Estimates, from a fitted model

Columns: ML-estimated thermal conductivity k [W/(m K)]; ML-estimated energy of formation [eV/atom]; ML-estimated bulk modulus [gigapascals]; ML-estimated nanoindentation hardness [GPa]; ML-estimated shear modulus G [gigapascals]
BaMgGeO4 2.49 -2.8 78 5.3 39
BeGeSb2 21.5 0.00 61 5.3 37
CsDyTe2 1.18 -1.6 29 1.26 17
CuSO2 1.78 -0.9 40 3.05 20
K2Sr2Pr2InF15 1.21 -3.8 60 2.23 27
Y4Al2TlRhO11 2.05 -3.1 160 10.5 77
Ba4GdDy3O10 1.21 -3.5 100 5.6 51
GdEr3Br12 0.79 -2.2 19 0.81 9
CaCo2Ga3 6.1 -0.39 90 6.1 53
Tl1.75Ag0.25Hg3Se4 (C2/c) 0.314 -0.28 27 0.74 11
Hf3Zn2Si3Ge 13.4 -0.61 130 7.4 80
Cd6Si5C2 11.6 0.14 77 3.56 35
Nb4Ge3S12 (I-43d, cubic) 1.87 -0.9 49 3.49 33
Te0.76Se0.24 1.36 -0.04 20 0.89 15
BaNbBiS5 0.74 -1.2 32 1.89 18
Sr0.52Ca0.48F2 (Fm-3m, cubic) 4.46 -4.2 73 1.57 37
MgInSO 4.54 -1.7 69 3.68 32
Eu1.89Mg0.11GeO4 2.87 -2.9 90 6.1 40
Ho6ZrSi6S23 1.38 -1.5 57 3.40 27
Cs3Bi2Br6Cl3 0.220 -1.5 13 0.53 7.3
Tm0.12Y1.88O3 7.8 -3.9 150 8.5 67
YAlSe2O 2.19 -2.3 68 4.19 33
Cr0.5Co0.5 43.5 0.03 200 4.04 110
LaSe5 1.19 -1.0 27 1.33 15
Ba3LiIrO6 1.46 -2.3 90 5.8 37
LiIn5Se8 (P-42m, tetragonal) 2.19 -0.74 31 1.84 15
Cs3AgBr2Cl2 0.368 -1.8 17 0.360 7.0
Rb3Er2I6Cl3 (P-3m1, trigonal) 0.486 -1.9 14 0.73 7.3
LiLuSe2 2.67 -1.9 46 2.14 29
Ba8Cu7.5Ge38.5 11.2 -0.31 62 3.93 28
Eu2Te3 1.39 -1.6 42 1.63 19
TlAg9S5 0.219 -0.14 54 0.53 13